Within ML-r2SCAN+rVV10, Li2Mo2O7 [Cmc21] is found to have a compression modulus of 67 GPa. Al$_{2}$U$_{3}$Si$_{3}$ [I4cm] was studied in ML-DFT-r2SCAN, where its compression modulus equals 86 GPa. Within ML-DFT-r2SCAN, Ag$_{3}$Ge$_{5}$P$_{6}$ [I$\bar{4}$3m] is found to have a compression modulus of 73 GPa. Within ML-DFT-r2SCAN, ThFeBN [P4/nmm] is found to have a compression modulus of 181 GPa. Within ML-DFT-r2SCAN, ZrP$_{10}$ [Cmmm] is found to have a compression modulus of 45.8 GPa. Sn$_{21}$Cu$_{8}$Co$_{4}$Sr$_{7}$ [Amm2] was studied in ML-DFT-r2SCAN, where its compression modulus equals 63 GPa. Fr$_{4}$Te$_{4}$P$_{2}$Pd$_{3}$Pt [Cmcm] was studied in ML-r2SCAN+rVV10, where its compression modulus equals 23.9 GPa. tetragonal niobium oxyphosphate was studied in ML-DFT-r2SCAN, where its compression modulus equals 64 GPa. SnGaMg$_{2}$ [P4/mmm] was studied in ML-DFT-r2SCAN, where its compression modulus equals 51.0 GPa. Cu$_{2}$(NO$_{3}$)$_{4}$·5H$_{2}$O [C2/c] was studied in ML-r2SCAN+U, where its compression modulus equals 23.2 GPa. AuRe2B [Cmcm] was studied in ML-DFT-r2SCAN, where its compression modulus equals 282 GPa. SnPb$_{3}$O$_{6}$ [R3] was studied in ML-DFT-r2SCAN, where its compression modulus equals 111 GPa. Ir$_{7}$Mg$_{7}$La$_{8}$N$_{12}$ [P3] was studied in ML-DFT-PBEsol, where its compression modulus equals 137 GPa. Ga$_{4}$MnZnS$_{8}$ [C2] was studied in ML-DFT-r2SCAN, where its compression modulus equals 48.9 GPa. Within ML-DFT-r2SCAN, Co$_{3}$Al$_{8}$Sc$_{3}$Y$_{6}$Ge$_{2}$ [P3m1] is found to have a compression modulus of 84 GPa. Within ML-DFT-r2SCAN, aluminum orthoborate [Cc] is found to have a compression modulus of 131 GPa.